Estimates for ideal, clean interfaces

At the ML-estimated r2SCAN+rVV10 level, tetragonal MgSiAs2(101) grown on cubic TiPtGe(110) shows an ideal work of separation (W_sep) of 2.1 J m-2.
According to ML-estimated r2SCAN+rVV10, cubic LaMg3(111) grown on cubic LaRh2(111) has an ideal work of separation (W_sep) of 2.9 J m-2.
According to ML-estimated r2SCAN+rVV10, rhombohedral PtCoO2(01-12) grown on hexagonal Dy(0001) has an ideal work of separation (W_sep) of 4.2 J m-2.
At the ML-estimated r2SCAN+rVV10 level, rhombohedral RbPrSe2(10-14) grown on orthorhombic Ca3SiO(100) shows an ideal work of separation (W_sep) of 0.7 J m-2.